These calculated values have been blurred a little, so none is exact.

Within approximate r2SCAN+rVV10, the unrelaxed work of adhesion for the MoSi₂(110)–ML GeS interface (remark: the sheet didn't stay whole) comes to about 1.83 J m⁻².
Based on approximate r2SCAN+rVV10 with HSE06 band edges, the p-SBH for Pnma NiGe(001) on I4/mmm Ca4As2O(101) (remark: this method failed a lab check: a barrier's change between two metals on one substrate) is estimated at 0.7 eV.
At the approximate r2SCAN (VASP, on a learned potential's structure, mesh ang: 48) level, the segregation energy normalised per defect for the Σ17(530) Cu GB with O_i at site 1 is -0.90 eV.
The approximate r2SCAN (Ansatz, unrelaxed) prediction for the segregation energy relative to the bulk of B_Si in the film at the a-Ti₀.₅₀Si₀.₅₀/Si interface (sample 3, site 2, neighbors: 4 Ti, 4 Si) is -0.8 eV.
The Ev(film) - Ev(substrate) obtained with approximate r2SCAN+rVV10 with HSE06 band edges for the CaMg₂Sb₂(0001)/CdSiAs₂(110) heterointerface is about 0.1 eV.
